tetragonal PdY5Zn4 in P4/mmm, #123, (100) surface plane | ML-r2SCAN | surface formation energy 1.4 J m-2
orthorhombic CuNiSi2 in Immm, #71, (123) surface plane | ML-r2SCAN | surface formation energy 1.3 J m-2
orthorhombic SrHfO3 (strontium hafnate) in Imma, #74, (010) surface plane | ML-r2SCAN | surface formation energy 1.3 J m-2
CaYRhPd in I41md, (112) surface | ML-r2SCAN | surface formation energy 1.1 J m-2
orthorhombic Cs2InSbSe in Ima2, #46, (110) surface plane | ML-r2SCAN+rVV10 | surface formation energy 0.2 J m-2
triclinic BaHf7O16Ru in P1, #1, (101) surface plane | ML-r2SCAN | surface formation energy 1.2 J m-2
orthorhombic C4FeSc2U in Immm, #71, (110) surface plane | ML-r2SCAN+rVV10 | surface formation energy 2.0 J m-2
CsTeS in P21/c, (10-2) surface | ML-r2SCAN+rVV10 | surface formation energy 0.2 J m-2
tetragonal Pt4Sm5Y5Zr2 in P4/nmm, #129, (110) surface plane | ML-r2SCAN | surface formation energy 1.1 J m-2
tetragonal Ge3Ra5 in I4/mcm, #140, (101) surface plane | ML-r2SCAN | surface formation energy 0.4 J m-2
hexagonal FeN (iron mononitride) in P6_3mc, #186, (10-10) surface plane | ML-r2SCAN+rVV10 | surface formation energy 1.8 J m-2
orthorhombic Pt21S8 in Pmma, #51, (001) surface plane | ML-r2SCAN | surface formation energy 0.7 J m-2
tetragonal Sc2Sn2Zn in P4/mbm, #127, (211) surface plane | ML-r2SCAN | surface formation energy 0.9 J m-2
rhombohedral NaS2Tm in R-3m, #166, (0001) surface plane | ML-r2SCAN+rVV10 | surface formation energy 0.7 J m-2
hexagonal HfN4Zr3 in P-6m2, #187, (10-11) surface plane | ML-r2SCAN | surface formation energy 2.2 J m-2
hexagonal NbS (niobium monosulfide) in P6_3/mmc, #194, (10-10) surface plane | ML-r2SCAN+rVV10 | surface formation energy 1.2 J m-2